crystal & functional & remark & n-type SBH [eV] \\
\hline
PtAl2 on AlSb(001) & ML-r2SCAN with HSE06 band edges & this method failed a lab check & 0.94 \\
TiZn$_3$/Si (110) contact & ML-r2SCAN with HSE06 band edges & this method failed a lab check & 0.34 \\
ScZn$_{12}$/c-BN (110) contact & ML-r2SCAN with HSE06 band edges & this method failed a lab check & 2.49 \\
Ca$_2$In/AlN (0001) contact & ML-r2SCAN with HSE06 band edges & this method failed a lab check & 2.40 \\
ScGa$_3$/AlGaN$_2$ (10$\bar{1}$0) contact & ML-r2SCAN with HSE06 band edges & this method failed a lab check & 1.58 \\
TiNi/β-Ga$_2$O$_3$ ($\bar{2}$01) contact & ML-r2SCAN with HSE06 band edges & this method failed a lab check & -0.29 \\
VPd$_3$/CdS (0001) contact & ML-r2SCAN with HSE06 band edges & this method failed a lab check & 0.11 \\
Hf$_2$Cu/AlN (10$\bar{1}$0) contact & ML-r2SCAN with HSE06 band edges & this method failed a lab check & 2.43 \\
VNi$_3$/α-Ga$_2$O$_3$ (0001) contact & ML-r2SCAN with HSE06 band edges & this method failed a lab check & 0.51 \\
ScGa$_2$/ZnS (001) contact & ML-r2SCAN with HSE06 band edges & this method failed a lab check & 0.97 \\
Pt$_3$Ga/ZnO (0001) contact & ML-r2SCAN with HSE06 band edges & this method failed a lab check & 0.47 \\
YSi/N-terminated diamond (110) contact & ML-r2SCAN with HSE06 band edges & this method failed a lab check & 2.66 \\
ScRh$_3$/AlAs (001) contact & ML-r2SCAN with HSE06 band edges & this method failed a lab check & 0.72 \\
YNi$_3$/AlGaN$_2$ (000$\bar{1}$) contact & ML-r2SCAN with HSE06 band edges & this method failed a lab check & 2.06 \\
HfPt$_3$/AlGaSb$_2$ (001) contact & ML-r2SCAN with HSE06 band edges & this method failed a lab check & 0.53 \\
VPt/Si (110) contact & ML-r2SCAN with HSE06 band edges & this method failed a lab check & 0.65 \\
NiB on 4H-SiC(0001) & ML-r2SCAN with HSE06 band edges & this method failed a lab check & 1.72 \\
HfPd3 on 3C-SiC(001) & ML-r2SCAN with HSE06 band edges & this method failed a lab check & 0.70 \\
ZrSi on O-terminated diamond(111) & ML-r2SCAN with HSE06 band edges & this method failed a lab check & 3.48 \\
Hf$_2$Ni/Si (111) contact, with interfacial Se & ML-r2SCAN with HSE06 band edges & this method failed a lab check & 0.40 \\
Hf$_2$Ni/Si (110) contact, with interfacial As & ML-r2SCAN with HSE06 band edges & this method failed a lab check & 0.33 \\
NiSb/O-terminated diamond (111) contact & ML-r2SCAN with HSE06 band edges & this method failed a lab check & 4.02 \\
Nb$_3$Os/GaN (0001) contact & ML-r2SCAN with HSE06 band edges & this method failed a lab check & 0.66 \\
HfGe2 on GaN(0001) & ML-r2SCAN with HSE06 band edges & this method failed a lab check & 0.43 \\
CoAs/Si (111) contact & ML-r2SCAN with HSE06 band edges & this method failed a lab check & 0.51 \\
ZrCr$_2$/AlSb (001) contact & ML-r2SCAN with HSE06 band edges & this method failed a lab check & 0.90 \\
ScAg on AlN(10-10) & ML-r2SCAN with HSE06 band edges & this method failed a lab check & 2.45 \\
ScCu/4H-SiC (0001) contact & ML-r2SCAN with HSE06 band edges & this method failed a lab check & 1.30 \\
Au$_3$Zn/AlN (000$\bar{1}$) contact & ML-r2SCAN with HSE06 band edges & this method failed a lab check & 3.50 \\
CuTe/Si (111) contact, with interfacial Ca & ML-r2SCAN with HSE06 band edges & this method failed a lab check & 0.40 \\
MgRh/AlGaN$_2$ (0001) contact & ML-r2SCAN with HSE06 band edges & this method failed a lab check & 1.91 \\
ScP/6H-SiC (000$\bar{1}$) contact & ML-r2SCAN with HSE06 band edges & this method failed a lab check & 1.83 \\